Properties predicted by machine learning for materials that may not exist

interface between Ni(111) and Al-terminated Ta<sub>2</sub>AlC(0001) by ML-r2SCAN+rVV10 -> interlayer distance at the interface 2.0 Å
interface between Co(0001) and Ti-terminated Ti<sub>3</sub>AlC<sub>2</sub>(0001) by ML-r2SCAN+rVV10 -> interlayer distance at the interface 2.2 Å
interface between Ta(110) and MoO<sub>3</sub>(100) by ML-r2SCAN+rVV10 -> interlayer distance at the interface 1.2 Å
interface between K(110) and corundum-type In<sub>2</sub>O<sub>3</sub>(01−12) by ML-r2SCAN+rVV10 -> interlayer distance at the interface 1.7 Å
interface between Co(0001) and tetragonal zirconia-type HfO<sub>2</sub>(101) by ML-r2SCAN+rVV10 -> interlayer distance at the interface 1.6 Å
interface between Ag(111) and Ca-terminated CaZrO<sub>3</sub>(010) by ML-r2SCAN+rVV10 -> interlayer distance at the interface 2.6 Å
interface between CuAu(101) and Sr-terminated SrZrO<sub>3</sub>(101) by ML-r2SCAN+rVV10 -> interlayer distance at the interface 2.5 Å
interface between Ni(111) and WSi<sub>2</sub>(001) by ML-r2SCAN+rVV10 -> interlayer distance at the interface 1.8 Å